Machine-learning estimates, not calculations

monoclinic HfO2, Be–F defect pair (Be_Hf–F_i)
functional: ML-estimated HSE06
E_bind (neutral pair from neutral constituents, energy cost of separating the pair): 0.81 eV